# Output of a DFT surrogate (not simulated directly)

compound & symmetry & case & functional & remark & result \\
\hline
cubic Pd$_3$Sn(110) deposited on monoclinic Al$_2$O$_3$(100) & - & - & ML-r²SCAN+rVV10 & this method failed a lab check & ideal work of separation (W$_{sep}$) 0.87 J m⁻² \\
2L-HfI & - & - & ML-r²SCAN+rVV10 & this method failed a lab check & work of adhesion (W$_{ad}$) 0.299 J m⁻² \\
copper gold chromium oxide CuAuCrO$_5$ & P$\bar{1}$, #2 & - & ML-r²SCAN+U and HSE06 & - & static dielectric constant ε$_0$ 9.8 \\
Y6SeO12 & R-3 & N on O's site & ML-HSE06 & further charges may be stable & (0/-) thermodynamic transition level above the valence band edge 2.06 eV \\
melt-quenched amorphous LaSiO$_x$N$_y$ (La:Si = 95:5, O:N = 88:12) & - & - & ML-r²SCAN+rVV10 & a learned potential made the glass & density ρ 6.09 g cm⁻³ \\
FrGdZnS3 & Cmcm & - & ML-HSE06 & - & formation energy -1.66 eV per atom \\
t-ZrO$_2$(001) deposited on cubic Nb$_3$Pt(110) & - & - & ML-r²SCAN+rVV10 & this method failed a lab check & ideal work of separation (W$_{sep}$) 2.91 J m⁻² \\
barium strontium sulfide BaSr$_4$S$_5$ & Immm, #71 & Sr vacancy & ML-HSE06 & further charges may be stable & (0/-) thermodynamic transition level above the valence band edge 0.72 eV \\